Approximate values from a learned model for possibly hypothetical materials:

(1 0 1̄)-oriented monoclinic TaFeCa₂O₆ surface [P2₁/c, monoclinic] | ML-r2SCAN | position of filled surface states above the valence band edge 0.412 eV
(0 0 1)-oriented monoclinic Mg₁₀Bi₂Te₇ surface [P2₁, monoclinic] | ML-r²SCAN+rVV10 | position of filled surface states above the valence band edge 0.361 eV